{"formula": "CdIn₄Te₃P₇Se₁₀", "sg": "R3m", "xc": "ML-r²SCAN+rVV10", "predicted electronic band gap [eV]": 0.00}